# Predictions of a model fitted to DFT for known or invented materials (not calculations)

formula  method  work of separation without relaxation [J/m^2]
Ru(11-20)/ML InSe contact  ML-r2SCAN+rVV10  4.3